CsFe4Te4 (Pmmm, orthorhombic) was studied in ML-r²SCAN+rVV10, where its largest local moment equals 3.19 μ_B.
Sr2Mo4RuW3O24 (Cm) was studied in ML-r2SCAN meta-GGA, where its largest local moment equals 0.74 μ_B.